TbPt2In in Pnma, orthorhombic, neutral Pt vacancy (V_Pt), Pt-rich | ML-r²SCAN | formation enthalpy: 1.61 eV
Ta<sub>2</sub>VN<sub>5</sub> in Pnma, neutral N vacancy (Vac<sub>N</sub>), in the nitrogen-rich limit | ML-r²SCAN | formation enthalpy: 0.94 eV